Machine-learning estimates, not calculations

Q: What does estimated HSE06 give for Sr on Al's site next to W on Al's site in α-Al2O3 (R-3c)?
A: The binding energy (positive if they attract) (Sr_Al(-1) + W_Al(-2) → Sr_Al–W_Al(-3)) is -0.43 eV.

Task: estimate the surrogate HSE06 result for S substituting for O next to a Sn atom occupying a Zr site in monoclinic ZrO2 (remark: shallow levels aren't counted).
Answer: position of the 0/-2 level above the VBM 4.28 eV

Q: What does ML-estimated HSE06 give for B migration by the interstitial mechanism in GeO2 (P3121) (α-quartz, charge -1)?
A: The migration barrier is 2.12 eV.

Task: estimate the ML-r2SCAN result for substitutional In on the Si sublattice diffusing with a Si vacancy carrying total charge -1 in 4H-SiC.
Answer: migration barrier 4.79 eV

Task: estimate the ML-HSE06 result for a complex of Mo on the In sublattice and Si at a site normally held by O at nearest-neighbour separation in bixbyite In2O3 (remark: shallow levels aren't counted).
Answer: thermodynamic +1/0 level above the valence band 2.4 eV

Q: What does estimated r2SCAN give for interstitial B atoms with charge -1 in HfO2 (P21/c) (monoclinic)?
A: The migration enthalpy is 1.88 eV.

Task: estimate the estimated HSE06 result for an extra, interstitial C atom beside Ge replacing a Ga atom in wurtzite GaN.
Answer: binding energy of the complex formed via Ge_Ga(+1) + C_i(-1) → Ge_Ga–C_i(0) 0.79 eV

Task: estimate the ML-HSE06 result for the I_As-P_As pair in zinc-blende GaAs (F-43m).
Answer: E_B (neutral) 0.11 eV

Task: estimate the surrogate r2SCAN result for Bi on interstitial sites in charge state +3 in ZnSe (F-43m) (zinc-blende).
Answer: migration barrier 1.28 eV

Task: estimate the estimated HSE06 result for Re(C) diffusing via V(C) carrying total charge 0 in C (Fd-3m) (diamond-cubic).
Answer: migration barrier 8.23 eV

Q: What does estimated HSE06 give for the Y_Zr substitutional defect in the first coordination shell of P substituting for O in zircon, ZrSiO4 (remark: shallow levels aren't counted)?
A: The thermodynamic charge transition level (+4/+2) from the valence band is 2.03 eV.

Q: What does surrogate HSE06 give for a complex of an extra, interstitial C atom and an extra, interstitial Cu atom in α-quartz SiO2?
A: The energy gain upon C_i(-2) + Cu_i(+1) → C_i–Cu_i(-1) is 4.06 eV.

Task: estimate the ML-estimated HSE06 result for Ge on Si's site next to interstitial Cl in Si-I.
Answer: energy released by the reaction Ge_Si(0) + Cl_i(+1) → Ge_Si–Cl_i(+1) -0.05 eV

Task: estimate the surrogate HSE06 result for a boron atom occupying a gallium site paired with indium substituting for gallium in beta-Ga2O3.
Answer: binding energy evaluated at the host's own trapped hole's level 0.16 eV

Q: What does ML-HSE06 give for the F_O-F_i pair in Hf0.5Zr0.5O2 in hafnia's polar orthorhombic form, with Hf and Zr in alternate (001) planes (remark: shallow levels aren't counted)?
A: The +1/0 charge-state transition energy above the VBM is 0.81 eV.

Task: estimate the ML-predicted HSE06 result for a nearest-neighbor pair of an Y_Ca substitution and substitutional gallium on the calcium sublattice in fluorite CaF2.
Answer: charge-neutral pair binding energy 2.53 eV